Machine-learning estimates, not calculations

{"compound": "CuPd(110)–CrB-type YSi(010) interface", "method": "estimated r²SCAN+rVV10", "remark": "this method has passed no lab check, and failed one on pairs that react", "work of separation [J/m²]": 3.16}
{"compound": "I41/a BaMoO4(112) on Pbca ZnAs(100)", "method": "estimated r²SCAN+rVV10", "work of separation [J/m²]": 0.47}
{"compound": "HfW₂(111)/hexagonal Co(10-10) interface", "method": "estimated r²SCAN+rVV10", "work of separation [J/m²]": 4.79}
{"compound": "F-43m ScPtSb(110) on I-42d ZnSnSb2(110)", "method": "estimated r²SCAN+rVV10", "work of separation [J/m²]": 1.78}
{"compound": "Tm(0001)/AcH₂(111) interface", "method": "estimated r²SCAN+rVV10", "work of separation [J/m²]": 1.76}
{"compound": "ThO₂(111)/AgCuS(100) interface", "method": "estimated r²SCAN+rVV10", "work of separation [J/m²]": 0.66}
{"compound": "In(110)/Fe₃O₄(110) interface", "method": "estimated r²SCAN+rVV10", "work of separation [J/m²]": 0.97}
{"compound": "Fe₂B(101)/Sr₂PdO₃(001) interface", "method": "estimated r²SCAN+rVV10", "remark": "this method failed a lab check: work of separation", "work of separation [J/m²]": 1.2}